# Predictions of a model fitted to DFT for materials that may not exist

compound & symmetry & system & theory & result \\
\hline
MgHgAs4 & C2 & (110) surface & ML-RPBE & E_ads(S) from RPBE -0.27 eV \\
film of Cu(001) on MgAl2O4(001) & - & - & ML-r²SCAN+rVV10 with HSE06 band edges & n-type SBH 3.08 eV \\